Surrogate-model predictions

Formula, Space group, Case, Method, Result
HfZrO4, Pc, "Ga occupying one Zr site with the La-on-Zr substitution as its nearest neighbour, an ordered alloy", ML-estimated HSE06, binding energy for E_F pinned at the host's own trapped hole's level 0.98 eV
zinc-blende InP, -, complex of a Ga atom occupying a P site and a vacant In site, ML-estimated HSE06, pair binding energy (Ga_P(0) + v_In(-1) → Ga_P–v_In(-1)) 2.54 eV
TiO2, P42/mnm, "Cl interstitial [+3], rutile", surrogate HSE06, migration barrier 1.22 eV
cubic diamond (C), -, interstitial F next to interstitial O, estimated HSE06, association energy for F_i(-1) + O_i(-2) → F_i–O_i(-3) -0.57 eV